Rough figures, taken from calculations and perturbed at random

* m-HfO2, lutetium–magnesium complex (LuHf–MgHf): approximate hybrid DFT (HSE06) binding energy of the complex (positive = bound) for Fermi level in the middle of the gap -0.38 eV